A fitted model's guesses

* KCoVSe3 (P21/m): ML-r²SCAN predicted band gap 0.07 eV